ML-DFT (r2SCAN) predicts that amorphous Ga73La20Si7 oxide (remark: a learned potential made the glass) has an ε(0) of 13.4.
ML-DFT (r2SCAN) predicts that orthorhombic SrCa₂ThGe₈ (space group P222₁, orthorhombic) has a G of 34.1 GPa.
ML-DFT (r2SCAN) gives Sc10TaV9O40 (space group P2) (remark: without LO-TO splitting) a highest-frequency Γ mode without LO–TO splitting of 940 cm⁻¹.
ML-DD-r2SCANH with spin-orbit coupling predicts that monoclinic C₆H₈O₄Zn (space group P2/c, monoclinic) has a predicted energy gap of 8.63 eV.
ML-r2SCAN and r2SCAN+rVV10 predicts that monoclinic Pb₃O₂(TeO₄) (space group C2/m, monoclinic) has a static dielectric constant κ of 27.1.
ML-r2SCAN+U gives tetragonal LiCu₂O₃ (space group I4̄m2, tetragonal) (calculated at 300 K) a lattice contribution to thermal conductivity in the isotopically pure limit of 23.0 W/m-K.
ML-DFT (r2SCAN) predicts that amorphous SiO₂/HfO₂ with a mixed-oxide dipole layer (50% V, 50% Pa, 3.6×10¹⁴ cations/cm²) (remark: a learned potential made the glass; this method failed a lab check; the HfO2 is largely crystalline) has a Vt shift of -0.261 V.
ML-r2SCAN+rVV10 predicts that glassy Te₅₆Si₃₀In₁₄ (remark: a learned potential made the glass) has an elastic modulus (E) of 23.1 GPa.
ML-DFT (r2SCAN) gives trigonal CdHg₄Se₅ (space group P3m1, trigonal) a G of 13.4 GPa.
an ML model of a dielectric-dependent hybrid + spin-orbit coupling gives a β-Al₀.₇₅In₀.₂₅GaO₃/β-Al₁.₂₅In₀.₂₅Ga₀.₅O₃ heterostructure, pseudomorphic on β-Ga₂O₃(010) (remark: this method failed a lab check) a ΔEv (β-Al₀.₇₅In₀.₂₅GaO₃ relative to β-Al₁.₂₅In₀.₂₅Ga₀.₅O₃) of 0.15 eV.
ML-r2SCAN with HSE06's shift predicts that glassy Hf₀.₈₇Zr₀.₁₃O₁.₂₄N₀.₅₁ (remark: a learned potential made the glass; this method failed a lab check) has a predicted band gap energy by the Tauc method of 3.59 eV.
ML-r2SCAN+rVV10 predicts that amorphous Sb15La10Te75 (remark: a learned potential made the glass) has an elastic modulus (E) of 22.2 GPa.
ML-r2SCAN+rVV10 predicts that Re(0001) on BaO-terminated cubic perovskite-type BaSnO₃(001) (remark: this method failed a lab check) has a W_sep of 0.83 J/m².
ML-DFT (r2SCAN) gives orthorhombic La₂Ga₃Fe₁₀Ni₅ (space group Cmmm, orthorhombic) a compression modulus of 128 GPa.
ML-DFT (r2SCAN) predicts that rhombohedral Sr₂Mg₂B₂Pb₃O₁₀ (space group R3̄m, rhombohedral) (remark: without LO-TO splitting) has a highest-frequency Γ mode without LO–TO splitting of 1223 cm⁻¹.
ML-DFT (r2SCAN) gives amorphous Si55Y45 oxynitride with 7% N (remark: a learned potential made the glass) a per-atom formation energy of -3.18 eV per atom.